Crystal  Symmetry  Method  CB1–CB2 separation within the CBM spin channel [eV]
InMo₄O₈  F4̄3m  ML-DFT (r2SCAN)  0.61
TlYNi2O7  Imma  ML-r2SCAN+U  0.19
Rb3V2Ni4O15  Ima2  ML-r2SCAN+U  0.02
Cs₂MnP₂O₇  Pnma  ML-r2SCAN+U  0.49
Li₂IrF₆  P4₂/mnm  ML-DFT (r2SCAN)  0.00
K₂Rb₂PuO₅  Pm  ML-DFT (r2SCAN)  0.04
CdVCl₆  P3̄1c  ML-r2SCAN+U+rVV10  0.00
AgCrW2O8  P-3m1  ML-r2SCAN+U  0.01
Rb₄Y₃PuO₈  R3̄m  ML-DFT (r2SCAN)  0.06
Li₈ZrV₄FeSn₂O₁₈  P1̄  ML-r2SCAN+U  0.09
LiSmCoWO6  P21  ML-r2SCAN+U  0.00
K₄Na₁₂Pu₂Se₉S₃  R3̄  ML-DFT (r2SCAN)  0.01
RbCoF₃  C2/m  ML-r2SCAN+U  0.07
ScCrF5  P21/m  ML-r2SCAN+U  0.04
PuS2O9  P-1  ML-r2SCAN+U  0.03
NaMnSn₃O₈  Cm  ML-r2SCAN+U  1.56
Mn₃OF₅  Cmmm  ML-r2SCAN+U  0.84
Ra₃V₂O₃S₄  P6₃  ML-DFT (r2SCAN)  0.01
VP₂F₁₁  Ibam  ML-r2SCAN+U  0.04
Ba₄Cr₂NbS₉  P321  ML-DFT (r2SCAN)  0.02
CoFe(CO3)2  P-1  ML-r2SCAN+U  0.11
Mn3Fe4(PO4)6  P-1  ML-r2SCAN+U  0.04
IrTi₂VO₆  R3  ML-r2SCAN+U  0.06
Fe₂O₃F₃  P1  ML-r2SCAN+U  0.29